Estimates, from a fitted model

For each compound: ML-estimated band gap [eV]; ML-estimated formation enthalpy [eV per atom]
CdBSe | 1.9, -0.18
Ca1.9Mg0.1V2O7 | 2.7, -2.91
Yb1.99Rh0.01O3 | 4.9, -3.76
Sr3WO5Br2 (space group Cmcm, no. 63) | 4.1, -2.79
Ba0.5Sr0.5ZnSO | 3.7, -2.10
PrRbTe2 | 2.2, -1.61
Rb2SnI0.8Br5.2 | 2.2, -1.36
LiIn3Se5 | 2.0, -0.79
Li0.08Zn0.92Ge1.2Ga0.8N3 | 3.1, -0.48
RbLuTe2 | 2.5, -1.52
Na3Zn0.92Cu0.08B5O10 | 2.7, -2.47
Zn0.52Cd0.48Se | 2.1, -0.78
Ga6Te9.7PbSe0.3 | 1.1, -0.48
Sr0.92Ca0.08Zn2N2 | 1.7, -0.53
SnSe0.87S0.1I0.0285Ti0.0015 | 0.9, -0.44
Ba3Bi2WO9 | 2.6, -2.38
BaSi0.3C0.7N2 (space group Cmce, no. 64) | 4.0, -1.02
Ge2Na2Te6Zn (space group Cc, no. 9) | 1.1, -0.45
Ca0.23Fe0.77O | 1.3, -1.88
Bi1.97Sb0.03Se3 | 0.36, -0.28
K2ZnGa9Te9 | 1.5, -0.59
AlIn0.5Ga0.5P2 | 2.4, -0.58
CaLa2W4O16 | 4.1, -2.77
Cs5Pr4Pb4O16F | 2.3, -2.18